Rough figures, taken from calculations and perturbed at random

Calculations on O on C's site next to interstitial N in 4H-SiC with approximate HSE06 (remark: O_C–N_i(0) can rearrange into a lower defect; O_C–N_i can rearrange into a lower defect; N_i can rearrange into a lower defect) yield an energy lowering upon pairing, O_C(+1) + N_i(-1) → O_C–N_i(0) of 3.05 eV.
With approximate HSE06, we obtain for Lu on Hf's site next to Mg on Hf's site in baddeleyite-type HfO2 (remark: the host may rearrange around Lu_Hf–Mg_Hf(+1); the host may rearrange around Lu_Hf–Mg_Hf(0)) a thermodynamic charge transition level (+1/0) from the valence band of 0.5 eV.